Rough figures, taken from calculations and perturbed at random

Task: estimate the approximate hybrid DFT (HSE06) result for a vacancy of As next to a vacancy of Ga in zinc-blende GaAs (F-43m).
Answer: ε(0/+1) − Ev 0.4 eV

Task: estimate the approximate DFT (r2SCAN) result for vacancy-assisted diffusion of substitutional Mo on Au sites in Au.
Answer: 3D migration barrier 1.34 eV

Task: estimate the approximate hybrid DFT (HSE06) result for the complex formed by Sc on the Hf site and Sc on the Hf site (ScHf–ScHf) in ferroelectric orthorhombic HfO2.
Answer: Eb (Fermi level at the conduction band minimum, positive means attraction) 0.19 eV

Task: estimate the approximate hybrid DFT (HSE06) result for the complex formed by interstitial Cu and a B substitutional (Cu(i)–B(Si)) in Si.
Answer: Eb (Fermi level at the valence band maximum, positive means attraction) 1.22 eV

Q: What does approximate hybrid DFT (HSE06) give for the complex formed by Hf on the Ga site and Ca on the Ga site (HfGa–CaGa) in β-Ga2O3?
A: The Eb (neutral defects, positive means attraction) is 3.88 eV.

Q: What does approximate hybrid DFT (HSE06) give for Ge on C's site next to O on C's site in C (Fd-3m)?
A: The Eb (Ge(C)^{0} + O(C)^{0} → (Ge(C)-O(C))^{0}, positive means attraction) is 2 eV.

Q: What does approximate hybrid DFT (HSE06) give for the complex formed by Ti on the Si site and C on the Si site (TiSi–CSi) in beta-N4Si3?
A: The Ec − ε(-3/-2) is 0.54 eV.

Q: What does approximate hybrid DFT (HSE06) give for the complex formed by Ti on the Zr site and Ca on the Zr site (TiZr–CaZr) in m-O2Zr (remark: the host may rearrange around Ca_Zr–Ti_Zr(+1); a lower state of Ca_Zr–Ti_Zr(+1) may be missing; the host may rearrange around Ca_Zr–Ti_Zr(0))?
A: The ε(0/+1) − Ev is 0.99 eV.

Task: estimate the approximate hybrid DFT (HSE06) result for the complex formed by Mg on the Si site and F on the O site (MgSi–FO) in low quartz (O2Si).
Answer: Eb (F(O)^{+1} + Mg(Si)^{-2} → (F(O)-Mg(Si))^{-1}, positive means attraction) 4.08 eV

Task: estimate the approximate hybrid DFT (HSE06) result for the complex formed by C on the Al site and C on the Al site (CAl–CAl) in corundum (Al2O3).
Answer: ε(+3/+4) − Ev 0.22 eV

Q: What does approximate hybrid DFT (HSE06) give for Si on C's site next to vanadium (V, which isn't a vacancy) on Si's site in 4H-SiC (P63mc)?
A: The Eb (neutral defects, positive means attraction) is 0.18 eV.

Q: What does approximate DFT (r2SCAN) give for migration of the H interstitial in orthorhombic N2OSi2 (Cmc21) (q = +1)?
A: The E_mig along [0 0 1] is 1.56 eV.

Q: What does approximate hybrid DFT (HSE06) give for migration of the C interstitial in ordered zincblende As2GaIn (P-4m2) (q = +2)?
A: The Em in the (0 0 1) plane is 0.85 eV.

Q: What does approximate DFT (r2SCAN) give for migration of the Co interstitial in garnet Al5O12Y3 (Ia-3d) (q = +3, unpaired electrons: 4)?
A: The 3D migration barrier is 1.49 eV.

Task: estimate the approximate hybrid DFT (HSE06) result for the complex formed by N on the O site and C on the O site (NO–CO) in HfO4Zr (Pc) (atomically ordered alloy) (remark: a level of C_O–N_O may be missing).
Answer: ε(0/+1) − Ev 4.83 eV

Task: estimate the approximate hybrid DFT (HSE06) result for the complex formed by Ti on the Hf site and N on the O site (TiHf–NO) in hafnon (HfO4Si).
Answer: Eb (N(O)^{0} + Ti(Hf)^{0} → (N(O)-Ti(Hf))^{0}, positive means attraction) 0.05 eV

Task: estimate the approximate hybrid DFT (HSE06) result for the complex formed by a vacant Ga site and Te on the P site (VGa–TeP) in GaP (remark: v_Ga can rearrange into a lower defect).
Answer: Eb (Te(P)^{+1} + Va(Ga)^{-3} → (Te(P)-Va(Ga))^{-2}, positive means attraction) 1.78 eV

Q: What does approximate DFT (r2SCAN) give for vacancy-assisted diffusion of substitutional O on F sites in orthorhombic F3Y (Pnma) (q = 0)?
A: The 3D migration barrier is 0.43 eV.

Q: What does approximate hybrid DFT (HSE06) give for the complex formed by interstitial H and a vacant O site (H(i)–Va(O)) in GaInO4Zn (P2/m) (atomically ordered alloy)?
A: The Eb (neutral defects, positive means attraction) is 1.04 eV.

Q: What does approximate hybrid DFT (HSE06) give for Li on Al's site next to a vacancy of N in wurtzite AlN (P63mc)?
A: The Eb (Li(Al)^{-2} + Va(N)^{0} → (Li(Al)-Va(N))^{-2}, positive means attraction) is 0.8 eV.

Task: estimate the approximate hybrid DFT (HSE06) result for the complex formed by F on the O site and Al on the Ge site (FO–AlGe) in tetragonal GeO2.
Answer: Eb (neutral defects, positive means attraction) 4.21 eV

Task: estimate the approximate hybrid DFT (HSE06) result for the complex formed by O on the N site and C on the B site (ON–CB) in hexagonal BN.
Answer: Eb (Fermi level at the conduction band minimum, positive means attraction) 2.08 eV

Task: estimate the approximate DFT (r2SCAN) result for migration of the Co interstitial in CdTe (q = +1, unpaired electrons: 2) (remark: The search reached its limit of time before it had tried every likely hop, so a lower path is likelier than usual).
Answer: 3D migration barrier 0.82 eV

Q: What does approximate DFT (r2SCAN) give for migration of the Co interstitial in SeZn (q = +1, unpaired electrons: 2)?
A: The 3D migration barrier is 0.87 eV.

Task: estimate the approximate DFT (r2SCAN) result for migration of the Fe interstitial in MgO (q = 0, unpaired electrons: 2).
Answer: 3D migration barrier 0.28 eV

Task: estimate the approximate hybrid DFT (HSE06) result for As on N's site next to Sn on Ga's site in wurtzite GaN (P63mc).
Answer: Eb (neutral defects, positive means attraction) -0.52 eV

Task: estimate the approximate hybrid DFT (HSE06) result for the complex formed by interstitial H and a vacant O site (H(i)–Va(O)) in wurtzite BeO (remark: the atom fills the vacancy).
Answer: ε(-1/+1) − Ev 6.47 eV